Within ML-r2SCAN with HSE06 band edges, Gd at the Ba position (GdBa) in double perovskite Ba2InSbO6 (remark: further charges may be stable; 4f levels left out) is found to have a transition level above valence band (+1/0) of 2.6 eV.
Br at the S position (BrS) in Y3AsS3 (No. 214) was studied in ML-HSE06 (remark: further charges may be stable), where its transition level above valence band (+1/0) equals 1.3 eV.
A H interstitial (H_i) in CdInPS (No. 160) was studied in ML-HSE06 (remark: further charges may be stable), where its transition level above valence band (+1/0) equals 1.6 eV.
Cl at the Se position (ClSe) in Sr2P2Se6 (No. 148) was studied in ML-DD-RSH-CAM (remark: further charges may be stable), where its transition level above valence band (+1/0) equals 1.6 eV.